Output of a DFT surrogate

ML-DFT-r2SCAN run on BaNi2FeC4 in Cmcm finished: modulus of rigidity = 66 GPa
ML-DFT-r2SCAN run on trigonal RbGa₂P₅O₁₆(0001) slab in P3̄, from the bulk band edges finished: ionisation energy = 6.34 eV
ML-DFT-r2SCAN run on orthorhombic CaSc₂Se₄(011) slab in Cccm finished: ionisation energy = 6.00 eV
ML-r2SCAN with HSE06 band edges run on WNi₄ contact to GaN(0001̄) (remark: this method failed a lab check) finished: Schottky barrier to the conduction band = 1.30 eV
ML-r2SCAN+rVV10 run on monoclinic Cu₂BTe₄AsN₄ in P2₁ finished: average linear thermal expansion coefficient at 300 K = 11.1 ×10⁻⁶ K⁻¹
ML-r2SCAN+rVV10 run on Sb(0001) on PbWO4(101) (scheelite structure) (remark: this method failed a lab check) finished: work of separation = 0.25 J m⁻²
ML-DFT-r2SCAN run on orthorhombic W₈TcC in Pmma finished: modulus of rigidity = 163 GPa
ML-r2SCAN+rVV10 with HSE06 band edges run on rhombohedral tin disulfide (SnS₂) in R3̄m, Sb on the Sn site, in the growth that favours it most (remark: further charges may be stable) finished: formation energy ΔEf with the Fermi level at the center of the bandgap = 0.18 eV
ML-DFT-r2SCAN run on Sc12Ge2Sb4P in Cmmm finished: predicted bandgap = 0.00 eV
ML-DFT-r2SCAN run on amorphous SiO₂/HfO₂ interface modified by an oxide layer of 75 at.% U and 25 at.% Ti on a cation basis (remark: a learned potential made the glass; this method failed a lab check; the HfO2 is largely crystalline) finished: threshold-voltage change (ΔVTH) = -0.231 V
ML-DFT-r2SCAN run on YGa₂ contact to CdZnTe₂(110) finished: γ_int = 0.19 J m⁻²
ML-r2SCAN+rVV10 run on orthorhombic Y₃BS₆ in Cmc2₁ finished: average LTC at 300 K excluding isotope scattering, from r2SCAN Boltzmann transport calculations = 3.5 W/mK
ML-DFT-r2SCAN run on ZrCu₅ contact to Ge(110) finished: γ_int = 0.48 J m⁻²
ML-DFT-r2SCAN run on BaCr deposited on amorphous SiO₂ (remark: a learned potential made the glass; this method failed a lab check) finished: Φm,eff = 2.86 eV
ML-r2SCAN+rVV10 run on triclinic ordered Ga₀.₅In₀.₅AsO₄ in P1̄ finished: electron effective mass m* = 0.30 m_e
ML-r2SCAN+rVV10 run on monoclinic Mn₂TaS₆ in C2/m finished: modulus of rigidity = 20.8 GPa